These calculated values have been blurred a little, so none is exact

Compound, Symmetry, Case, Theory, Remark, Result
LaAlO3, -, "Si_i with charge +4, rhombohedral", approximate r2SCAN, "r2SCAN's barrier changed by +0.31 eV from the smaller supercell to the larger, so it may not be converged in the cell's size", rate-limiting migration barrier (in all three dimensions) 0.35 eV
AlAs, F-43m, "Ca_int carrying total charge +2, zinc-blende", approximate r2SCAN, -, energy barrier for diffusion (excluding formation) (in all three dimensions) 1.23 eV
HfSiO4, I41/amd, "vacancy-mediated N_O (V_O partner) in the -1 charge state, zircon-type", approximate r2SCAN, At the highest saddle the closed shell isn't the lowest electronic state, rate-limiting migration barrier (along [0 1 0]) 3.93 eV
fcc Cu, -, Au_Cu bound to a nearest-neighbour Cu vacancy, approximate r2SCAN, -, rate-limiting migration barrier (in all three dimensions) 0.45 eV